Surrogate-model predictions

Compound & System & Functional & Remark & Thermodynamic charge transition level (+4/+3) from the valence band [eV] \\
\hline
monoclinic HfO2 & complex of interstitial Cu and interstitial Fe & ML-HSE06 & shallow levels aren't counted & 1.8 \\